Estimates, from a fitted model

# ML-estimated average volume per atom [Å³]; ML-estimated melting point T_m [K]; ML-estimated energy of formation [eV/atom]; ML-estimated thermal conductivity [W m⁻¹ K⁻¹]; ML-estimated hardness H [GPa]
Ga5 La3 Pt1 Se13 = 25, 1300, -1.23, 0.72, 3.07
GaH7N4C2OF4 [P21/c] = 9.5, 470, -1.00, 1.43, 1.55
Ag1 Bi1 Cl6 Li2 [No. 225] = 24, 660, -1.33, 0.374, 0.72
O15 P3 Rb1 Ta3 = 14.4, 1600, -2.82, 2.79, 7.6
Mn2PH5C2O13 = 10.3, 710, -1.58, 2.25, 3.02
Ba3Li3Ag2Bi7S16 = 25, 1200, -0.90, 0.54, 1.28
Sn3 Ta1 = 23, 1200, -0.10, 8.2, 2.81
Ho3 O9 Rb1 Zn4 = 14.0, 1900, -2.71, 3.28, 7.0
TlV3Se1.99S0.01O12 = 14.1, 840, -1.72, 1.40, 3.57
Ga1 Hg3 = 22, 360, -0.03, 20.8, 0.64
Lu1 O6 Sr2 Te1 = 13.7, 2400, -2.87, 2.53, 7.5
C4 Fe1 Li4 O14 Rb23 S3 = 25, 880, -1.41, 0.92, 1.29
Cd1 Dy2 Te4 = 34, 1500, -1.27, 1.18, 1.75
Au2 Gd1 Na3 S6 = 22, 1000, -1.04, 0.96, 1.59
P2MoH8C2O3 = 11.2, 530, -0.63, 3.16, 1.77
C4 In1 Ni2 Tm4 = 15.1, 1800, -0.57, 9.0, 6.4
H3 Nd3 O8 V1 = 11.5, 1500, -2.78, 1.46, 6.7
Br2 H4 O2 Sr1 = 15.2, 640, -1.55, 1.21, 0.83
Ge3 Nd2 Ti6 = 19.4, 1800, -0.63, 4.26, 5.8
Ag2 Cd1 Se4 Sn1 = 27, 1100, -0.38, 0.80, 1.25
FeAgAs2O7 = 12.7, 1100, -1.34, 2.52, 5.4
F2 Mo1 O5 Se1 Sr1 = 14.4, 930, -2.26, 1.19, 2.94
Ca3In2Sb4 [Pnna] = 30, 1200, -0.74, 1.46, 2.32
B2 Be2 Ca1 O6 = 9.5, 1500, -3.04, 4.70, 8.3